Surrogate-model predictions

{"compound": "polar orthorhombic HfO2", "system": "first-neighbour pair formed by a single Ta atom replacing Hf and one P atom in place of a host Hf atom", "method": "ML-HSE06", "equilibrium binding energy at the conduction band's bottom [eV]": -0.8}